* Sr2InAlS5 [Cmc2_1, no. 36]: ML-r²SCAN mean lattice thermal conductivity with one isotope of each element at 300 K by the Boltzmann equation in r2SCAN 1.44 W/(m K)
* Ac2CuSbSe5 [Pnma, no. 62], at 300 K: ML-r2SCAN+rVV10 isotopically pure lattice thermal conductivity 0.79 W/(m K)
* CaMnO3 [R-3, no. 148], at 300 K: ML-r2SCAN+U isotopically pure lattice thermal conductivity 11.0 W/(m K)
* AgAl5O8 [F-43m], at 300 K: ML-r²SCAN isotopically pure lattice thermal conductivity 4.6 W/(m K)